Estimates, from a fitted model

compound | ML-estimated C13 [GPa]
hexagonal Mn0.7Ni0.3Si2 [No. 181] = 84
CaCd2 = 28.0
rhombohedral Be2ZrO4 [No. 148] = 111
tetragonal InSbS4 [No. 82] = 18.6
Pt3Os2 = 216